Estimates, from a fitted model

For each compound: ML-estimated T_m [K]; ML-estimated average atomic volume [Å³/atom]; ML-estimated formation enthalpy per atom [eV/atom]; ML-estimated linear thermal expansion coefficient [10⁻⁶/K]; ML-estimated hardness [gigapascals]
BiI0.83Br0.17 625, 38, -0.35, 27.3, 0.56
Br8K2PdTi 623, 32, -1.36, 32.0, 0.9
AlPr3Te2O10 1595, 14.6, -2.81, 10.6, 6.4
K3CaBr5 945, 35, -2.18, 35.6, 0.23
RhNa3F6 1017, 12.8, -2.55, 29.1, 2.5
MnI4 617, 39, -0.43, 34.8, 0.74
DyGeHO3 1181, 13.2, -2.32, 9.5, 5.4
Cu1.8Se0.96O0.04 1241, 16.6, -0.18, 15.6, 1.0